# Neural-network predictions for materials that may not exist (not calculations)

Q: What does ML-r²SCAN+rVV10 give for a (100)-oriented Ba3Zn2Nb4 surface (space group #5)?
A: The work function is 2.5 eV.

Task: estimate the ML-r²SCAN result for La2Pd5Si (space group I4mm).
Answer: plasma frequency 2.5 eV

Q: What does ML-r²SCAN give for a (116)-oriented LiSi4Pt3 surface (space group #139)?
A: The work function is 4.5 eV.

Q: What does ML-HSE06 + spin-orbit coupling give for the In0.3125Ga0.6875N/Cd0.25Zn0.75O interface, pseudomorphic on GaN(10−10) (remark: this method failed a lab check)?
A: The electron barrier from the first layer into the second is -0.1 eV.